Machine-learning estimates, not calculations

Formula & Method & Remark & Work of separation [J/m²] \\
\hline
cubic HoTl(110)/cubic TiN(100) & ML-estimated r2SCAN+rVV10 & - & 1.67 \\
Fm-3m YP(100) on P6/mmm ZrB2(11-20) & ML-estimated r2SCAN+rVV10 & - & 1.98 \\
P4/nmm InBi(001) on I4/mmm Pt2Si(101) & ML-estimated r2SCAN+rVV10 & - & 1.3 \\
trigonal CaO$_2$H$_2$(0001)/hexagonal PbI$_2$(0001) [4H polytype] & ML-estimated r2SCAN+rVV10 & - & 0.17 \\
Pm-3m LuPd(110) on I41/amd ScPO4(110) & ML-estimated r2SCAN+rVV10 & this method failed a lab check: work of separation & 1.22 \\
tetragonal AgLaOS(001)/cubic BaSnO$_3$(110) & ML-estimated r2SCAN+rVV10 & - & 1.01 \\
I4/mmm WSi2(001) on Fd-3m ScNi2(100) & ML-estimated r2SCAN+rVV10 & - & 4.05 \\
tetragonal CuAu(101)/cubic BaNbO$_3$(100) & ML-estimated r2SCAN+rVV10 & - & 1.65 \\